Predictions of a model fitted to DFT (not calculations).

Task: estimate the ML-r²SCAN result for Ni3Zn2Cu (P-1).
Answer: resistivity times mean free path along best axis 8 ×10⁻¹⁶ Ω m²

Q: What does ML-r²SCAN give for Au$_{12}$BaCa$_{22}$N$_3$ (P4$_2$/mmc)?
A: The resistivity times mean free path along best axis is 30 ×10⁻¹⁶ Ω m².

Q: What does ML-r²SCAN give for Bi$_2$TiZr$_6$ (P$\bar{6}$2m)?
A: The resistivity times mean free path along best axis is 47 ×10⁻¹⁶ Ω m².

Task: estimate the ML-r²SCAN result for Zr3TiW8 (P63/mmc).
Answer: resistivity times mean free path along best axis 15 ×10⁻¹⁶ Ω m²

Q: What does ML-r²SCAN give for ordered BaFe$_2$Sb$_{0.5}$P$_{1.5}$ (Amm2)?
A: The resistivity times mean free path along best axis is 58 ×10⁻¹⁶ Ω m².

Q: What does ML-r²SCAN give for GaMnMo (I4mm)?
A: The resistivity times mean free path along best axis is 14 ×10⁻¹⁶ Ω m².

Q: What does ML-r²SCAN give for PtSc$_2$Zn (Cmcm)?
A: The resistivity times mean free path along best axis is 12 ×10⁻¹⁶ Ω m².

Task: estimate the ML-r²SCAN result for Li2Pt2As (Immm).
Answer: resistivity times mean free path along best axis 8 ×10⁻¹⁶ Ω m²